crystal	symmetry	method	shear modulus [GPa]
Li$_3$Lu$_7$Ni$_2$Sb$_5$S$_3$	P3m1	ML-r²SCAN	47.0